WN on amorphous SiO2 by ML-r²SCAN (remark: a learned potential made the glass) => unrelaxed work of separation 1.0 J/m²
Be2SrP2 [P-3m1], (0001) surface by ML-r²SCAN => surface energy 0.6 J/m²
Cu(100)–ML MoSe2 interface by ML-r2SCAN+rVV10 with HSE06 band edges (remark: this method failed a lab check) => electron barrier 0.7 eV
CoSi2 [Fm-3m], (111) surface by ML-RPBE => adsorption energy of O by RPBE 0.1 eV
a-Si0.49Sr0.41Mg0.1O1.49 by ML-r²SCAN (remark: a learned potential made the glass) => formation energy -3.1 eV/atom
Ti2La4CaBaO12 [P1] by ML-r²SCAN (remark: without LO-TO splitting) => top optical phonon 712 cm⁻¹
MnLaAsO [P4/nmm] by ML-HSE06 => electronic permittivity 8.0
YPt3 on c-BN(110) by ML-r2SCAN with HSE06 band edges (remark: this method failed a lab check) => electron barrier 2.6 eV
Be9Mo2Ti [R-3m], (0001) surface by ML-r²SCAN => work function 4.5 eV
InAl4Y [F-43m], neutral aluminum vacancy defect, Al-rich by ML-r²SCAN => defect formation energy 0.4 eV
a-Ga2Ge17Te81 by ML-r2SCAN+rVV10 (remark: a learned potential made the glass) => density 5.5 g/cm³
SrGa2Te4(010) [Cccm] with a Pt2Si(101) [I4/mmm] overlayer by ML-r2SCAN+rVV10 with HSE06 band edges (remark: this method failed a lab check) => electron barrier 0.1 eV
Mg4TeSe3 [R3m], neutral tellurium vacancy defect, Te-rich by ML-r²SCAN => defect formation energy 3.3 eV
SrInSe2 [P1], (100) surface by ML-r2SCAN+rVV10 => ionization potential 5.0 eV
In0.1875Al0.1875Ga0.625As/Ga0.3125Al0.6875As heterojunction on GaAs0.125P0.875(001) by ML-HSE06 + SOC (remark: this method failed a lab check) => electron barrier from the first layer into the second -0.1 eV
NaLuS2(0001) [R-3m]/ZnO(11-20) [P6_3mc] junction by ML-r2SCAN+rVV10 with HSE06 band edges => valence offset (film less substrate) 1.5 eV
Cs3BaSr2P3O12 [P-1] by ML-r²SCAN => energy of formation -2.9 eV per atom
R-3c InF3(10-14) on R3m Sb2TeSe2(0001) by ML-r2SCAN+rVV10 with HSE06 band edges => valence offset (film less substrate) -5.1 eV
a-As13Se43Si24Te20 by ML-r2SCAN+rVV10 (remark: a learned potential made the glass) => formation energy -0.2 eV/atom
Ni(111) coating on CaTiO3(100) by ML-r2SCAN+rVV10 with HSE06 band edges => electron barrier 0.2 eV
Ni(111) coating on 4H-type SiC(10−10) by ML-r2SCAN+rVV10 with HSE06 band edges => electron barrier 1.8 eV
BiHo6O12 [R-3] by ML-r²SCAN => energy of formation -3.3 eV per atom
PbYAcCaO6 [P-1] by ML-r2SCAN+U and HSE06 => static permittivity 24
HfO2 with an Os3Ti metal gate, with 2 O/nm² at the interface by ML-r²SCAN (remark: a learned potential made the glass) => unrelaxed work of separation 3.2 J/m²
Zn3MgS4 [Pmc2_1] by ML-r²SCAN => electronic permittivity 4.9
GaZr2TaO8 [R-3m] by ML-r²SCAN => electronic permittivity 5.2
a-As23Te77 by ML-r2SCAN+D3 (remark: a learned potential made the glass) => predicted gap without tail states 0.9 eV
Ga2FeSe4 [P-42m] by ML-r²SCAN (remark: without LO-TO splitting) => top optical phonon 267 cm⁻¹
BiVSb [P2_1/c], (001) surface by ML-RPBE => adsorption energy of O by RPBE -0.1 eV
LaCuV2O5 [Ima2] by ML-r²SCAN => plasma frequency 1.0 eV
HfBe2Dy2O7 [P-42_1m], (101) surface, from the bulk band edges by ML-HSE06 (remark: 4f levels left out) => ionization potential 7.4 eV
Ru6Hf5Mg [Immm] by ML-r²SCAN => energy of formation -0.7 eV per atom